ML-r²SCAN+rVV10 with HSE06 band edges gives single-layer tin monoxide in contact with zirconium ditelluride (remark: this method failed a lab check) an electron injection barrier of 2.71 eV.